Calculated results with some random noise added

## monoclinic HfO2 (space group P21/c), S on the O site paired with a missing O atom
approximate HSE06 results
remark: S_O–v_O(+8) is lower with its parts further apart; S_O–v_O(+8) has rearranged away from the named sites; S_O–v_O(+8) may not be converged; the host may rearrange around S_O–v_O(+8); S_O(+8) may not be converged; a level of S_O–v_O may be missing
equilibrium binding energy at the host's own trapped hole's level: -2.47 eV